Formula  Symmetry  Case  Theory  Result
AgScW2O8  P-3m1  (01-12) face, from the bulk band edges  ML-hybrid DFT (HSE06)  ionization energy 8.46 eV
GeBi2RuPt3Rh3  Cmcm  -  ML-DFT (r2SCAN)  plasma frequency 3.09 eV